Estimated by a model fitted to DFT

Q: What does estimated r2SCAN+rVV10 give for cubic InP(111)A on trigonal Nd2O2S(0001)?
A: The work per unit area to separate the interface into two free surfaces is 1 J m⁻².

Task: estimate the estimated r2SCAN+rVV10 result for wurtzite-derived Zn2PN3(100) on hexagonal Na3Sb(10-10).
Answer: work per unit area to separate the interface into two free surfaces 0.7 J m⁻²

Q: What does estimated r2SCAN+rVV10 give for bcc Mo(100) on tetragonal MoSi2(101)?
A: The work per unit area to separate the interface into two free surfaces is 4.5 J m⁻².

Q: What does estimated r2SCAN+rVV10 give for rhombohedral Sb(0001) on tetragonal Ti5Te4(110)?
A: The work per unit area to separate the interface into two free surfaces is 0.5 J m⁻².

Q: What does estimated r2SCAN+rVV10 give for cubic FeCo(110) on cubic CoSi2(111)?
A: The work per unit area to separate the interface into two free surfaces is 4 J m⁻².

Task: estimate the estimated r2SCAN+rVV10 result for C49 ZrSi2(010) on fcc Co(100).
Answer: work per unit area to separate the interface into two free surfaces 4.9 J m⁻²

Q: What does estimated r2SCAN+rVV10 give for the Bi(0001)–W2B(101) interface (remark: this method has passed no lab check, and failed one on pairs that react)?
A: The reversible work per unit area to separate the interface into two free surfaces is 1.9 J m⁻².

Q: What does estimated r2SCAN+rVV10 give for TiSi2(010) [Fddd] on orthorhombic BaPdS2(110) (remark: this method failed a lab check: work of separation)?
A: The work per unit area to separate the interface into two free surfaces is 1.1 J m⁻².

Task: estimate the estimated r2SCAN+rVV10 result for trigonal TiSe2(0001) on cubic Li2S(111) (remark: this method failed a lab check: work of separation).
Answer: work per unit area to separate the interface into two free surfaces 0.4 J m⁻²

Q: What does estimated r2SCAN+rVV10 give for the Bi(0001)–brookite-structured TiO2(110) interface (remark: this method failed a lab check: a work of adhesion's change between two substrates)?
A: The reversible work per unit area to separate the interface into two free surfaces is 0.4 J m⁻².

Q: What does estimated r2SCAN+rVV10 give for cubic TaN(100) on cubic V3Sn(100)?
A: The work per unit area to separate the interface into two free surfaces is 3.3 J m⁻².

Q: What does estimated r2SCAN+rVV10 give for the Pt(111)–RhSi(001) interface (remark: this method has passed no lab check, and failed one on pairs that react)?
A: The reversible work per unit area to separate the interface into two free surfaces is 3.5 J m⁻².

Q: What does estimated r2SCAN+rVV10 give for rhombohedral LiPb(10-11) on rhombohedral GeSb2Te4(0001) (remark: this method failed a lab check: work of separation)?
A: The work per unit area to separate the interface into two free surfaces is 0.9 J m⁻².

Task: estimate the estimated r2SCAN+rVV10 result for hexagonal Co(10-10) on cubic LaS(100).
Answer: work per unit area to separate the interface into two free surfaces 2.4 J m⁻²

Task: estimate the estimated r2SCAN+rVV10 result for orthorhombic FeP2(010) on SiC(110) [F-43m].
Answer: work per unit area to separate the interface into two free surfaces 2.4 J m⁻²

Q: What does estimated r2SCAN+rVV10 give for trigonal CaCd2Sb2(10-11) on orthorhombic Te2SO7(010)?
A: The work per unit area to separate the interface into two free surfaces is 0.4 J m⁻².

Task: estimate the estimated r2SCAN+rVV10 result for Pm-3m LuPd(100) on P4/mbm Nb3B2(111).
Answer: work per unit area to separate the interface into two free surfaces 3.7 J m⁻²

Q: What does estimated r2SCAN+rVV10 give for rhombohedral As(0001) on tetragonal CuAl2(211)?
A: The work per unit area to separate the interface into two free surfaces is 0.9 J m⁻².

Q: What does estimated r2SCAN+rVV10 give for hexagonal YB2(10-10) on orthorhombic Ca2Ge(001) (remark: this method failed a lab check: work of separation)?
A: The work per unit area to separate the interface into two free surfaces is 2.6 J m⁻².

Q: What does estimated r2SCAN+rVV10 give for trigonal BaMg2Sb2(0001) on hexagonal SrIn2P2(0001)?
A: The work per unit area to separate the interface into two free surfaces is 1 J m⁻².

Task: estimate the estimated r2SCAN+rVV10 result for P42/n Hf3Ge(110) on Im-3m Cs(110).
Answer: work per unit area to separate the interface into two free surfaces 0.8 J m⁻²

Task: estimate the estimated r2SCAN+rVV10 result for MAX-phase Ti2GaN(0001) on orthorhombic BaH2(001) (remark: this method failed a lab check: work of separation).
Answer: work per unit area to separate the interface into two free surfaces 1.5 J m⁻²

Task: estimate the estimated r2SCAN+rVV10 result for the Ba(110)–LaPO4(001) interface (remark: this method failed a lab check: a work of adhesion's change between two substrates).
Answer: reversible work per unit area to separate the interface into two free surfaces 0.8 J m⁻²

Task: estimate the estimated r2SCAN+rVV10 result for orthorhombic Nb2B3(111) on TaN(10-10) [P-6m2].
Answer: work per unit area to separate the interface into two free surfaces 2.1 J m⁻²

Task: estimate the estimated r2SCAN+rVV10 result for the CuZn(110)–C54-structured TiSi2(111) interface (remark: this method has passed no lab check, and failed one on pairs that react).
Answer: reversible work per unit area to separate the interface into two free surfaces 2.3 J m⁻²

Q: What does estimated r2SCAN+rVV10 give for rhombohedral PdCoO2(01-12) on cubic CoAl(110)?
A: The work per unit area to separate the interface into two free surfaces is 2.9 J m⁻².

Q: What does estimated r2SCAN+rVV10 give for monoclinic ZrTe3(001) on pyrite-type PdAs2(100)?
A: The work per unit area to separate the interface into two free surfaces is 0.6 J m⁻².

Task: estimate the estimated r2SCAN+rVV10 result for F-43m YPtSb(110) on Pnma GdGaO3(001).
Answer: work per unit area to separate the interface into two free surfaces 1.5 J m⁻²

Task: estimate the estimated r2SCAN+rVV10 result for P-31c Ti3O(0001) on R-3 MnTiO3(0001) (remark: this method failed a lab check: work of separation).
Answer: work per unit area to separate the interface into two free surfaces 3.6 J m⁻²

Task: estimate the estimated r2SCAN+rVV10 result for hexagonal Nb3Te4(10-10) on cubic YB12(100).
Answer: work per unit area to separate the interface into two free surfaces 1.7 J m⁻²

Q: What does estimated r2SCAN+rVV10 give for I4/mcm AgAuF4(101) on I-42d CuGaSe2(101)?
A: The work per unit area to separate the interface into two free surfaces is 0.9 J m⁻².

Task: estimate the estimated r2SCAN+rVV10 result for Fm-3m Pd(100) on P4/nmm BiOCl(001) (remark: this method failed a lab check: work of separation).
Answer: work per unit area to separate the interface into two free surfaces 0.8 J m⁻²